Values estimated by a neural network for real and hypothetical materials (not simulated directly).

| Crystal | Symmetry | Case | Theory | Remark | Result |
|---|---|---|---|---|---|
| InxGa1−xSb (x = 0.5)/AlxGa1−xSb (x = 0.5625), pseudomorphic on In0.0625Ga0.9375Sb(001) | - | - | ML-HSE06 + SOC | this method failed a lab check | conduction band discontinuity ΔE_c (positive if higher in the second layer) 0.55 eV |
| Ge4Te3S | R3m | S on Te's site, in the growth that favours it most | ML-r2SCAN+rVV10 with HSE06 band edges | further charges may be stable | formation energy (E_F = E_g/2) 0.16 eV |
| orthorhombic CaMgMnO4 | Pmc21, #26 | - | ML-DFT (r2SCAN) | without LO-TO splitting | ω_max(Γ) 731 cm-1 |
| tetragonal Sr2HfPt3As4 | P-4m2, #115 | - | ML-DFT (r2SCAN) | - | E_form -0.95 eV per atom |
| trigonal ZrGe2O6 | P-31m, #162 | - | ML-hybrid DFT (HSE06) | - | optical dielectric constant 4.06 |
| orthorhombic Y3Pd | Pnma, #62 | - | ML-DFT (r2SCAN) | - | electron-phonon resistivity at 300 K 186 micro-ohm cm |
| cubic columbium (Nb) | Im-3m, #229 | isolated Pt impurity | ML-DFT (r2SCAN) | - | solution energy referenced to the solute's elemental chemical potential -1.91 eV |
| gallium-germanium-antimony-sulfur glass (6 at.% Ga, 25 at.% Ge, 38 at.% Sb and 31 at.% S) | - | - | ML-r2SCAN with HSE06's shift | a learned potential made the glass; this method failed a lab check | estimated Tauc-plot optical bandgap 0.40 eV |
| tetragonal NbNiPdAl | P4/nmm, #129 | - | ML-DFT (r2SCAN) | - | B_0 188 GPa |
| arsenic-tellurium-selenium-sulfur glass (20 at.% As, 14 at.% Te, 57 at.% Se and 9 at.% S) | - | - | an ML model of a learned potential | - | dens. 4.31 g/cc |
| Zn-In-Si-Hf-O glass (cation ratio Zn:In:Si:Hf = 38:32:23:7) | - | - | ML-DFT (r2SCAN) | a learned potential made the glass | dielectric constant κ (static) 12.2 |
| orthorhombic BaPtO2 | Cmcm, #63 | Pt diffusing interstitially, ion charge: 2, path: the easiest | ML-r2SCAN+rVV10 on a learned potential's paths | - | diffusion energy barrier 0.90 eV |
| BiGaO3/SrHf0.75Ti0.25O3 on SrTiO3(001) | - | - | an ML model of a dielectric-dependent hybrid + SOC | this method failed a lab check | valence band discontinuity ΔE_v (positive if higher in the first layer) 1.20 eV |
| tetragonal Ca4Sb2O | I4/mmm, #139 | S on the Sb site | ML-hybrid DFT (HSE06) | further charges may be stable | donor level (0/+1) above E_v 1.56 eV |
| BaCu(TeO3)2 | C2/c | - | ML-DFT (r2SCAN) | without LO-TO splitting | ω_max(Γ) 794 cm-1 |
| single-layer BiOCl/Al(110) | - | - | ML-r2SCAN+rVV10 with HSE06 band edges | this method failed a lab check | Schottky barrier to the conduction band -0.41 eV |
| In impurity in Au at T = 450 K | - | - | ML-DFT (r2SCAN) | - | free energy of grain boundary segregation -0.27 eV |
| tetragonal TlCuZnTiTe4 | I-4, #82 | temperature: 300 | ML-DFT (r2SCAN) | - | mean κ_lat at 300 K with no phonon–isotope scattering (r2SCAN phonon BTE) 0.57 W m-1 K-1 |
| In(101) on a bixbyite-type Sc2O3(110) substrate | - | - | ML-r2SCAN+rVV10 with HSE06 band edges | - | Schottky barrier to the conduction band 1.93 eV |
| In-Sn-Zn-Ga-O glass (cation ratio In:Sn:Zn:Ga = 44:34:13:9) | - | - | ML-r2SCAN+rVV10 | a learned potential made the glass | dens. 6.55 g/cc |
| Cu6Ni5Ir4 | I4/mmm | (103) surface | ML-DFT-PBEsol | - | E_vac − E_F 4.95 eV |
| PbS2 bilayer | - | - | ML-r2SCAN+rVV10 | this method failed a lab check | reversible work of separation per unit interface area 0.324 J/m² |
| BaYMg9Sc5In7 | P4/mmm | - | ML-PBEsol + SOC | - | electron-phonon resistivity at 300 K 34.5 micro-ohm cm |
| monoclinic magnesium gallium oxide (MgGa2O4) | P21/m, #11 | - | ML-DFT (r2SCAN) | - | average linear thermal expansion coefficient at 300 K 10.5 ppm/K |